Q: What does ML-r2SCAN and r2SCAN+rVV10 give for Ba2Ca8SnGe6P6 (P-1)?
A: The optical permittivity ε<sub>opt</sub> is 10.5.

Q: What does ML-r2SCAN+D3 give for amorphous Ge<sub>24</sub>Si<sub>8</sub>S<sub>68</sub> (remark: a learned potential made the glass)?
A: The energy of formation per atom is -0.34 eV/atom.